Estimated by a model fitted to DFT

We ran estimated HSE06 on the S_O-V_O pair carrying total charge +2 in ZrSiO4 (zircon-type) and found that its migration barrier is 2.38 eV.

When S on the O sublattice paired with P occupying one Si site at nearest-neighbour distance in α-quartz SiO2 is calculated with ML-estimated HSE06 (remark: shallow levels aren't counted), the +1/-1 thermodynamic level (from VBM) is 5.55 eV.

We ran ML-estimated HSE06 on La on the Hf site next to interstitial Mn in monoclinic HfO2 in P21/c and found that its pair binding energy at total charge -2 is 0.09 eV.

When substitutional Sb on the In sublattice next to a vacancy on the In site in zinc-blende InP is calculated with surrogate HSE06 (remark: shallow levels aren't counted), the transition level above valence band (+1/0) is 0.19 eV.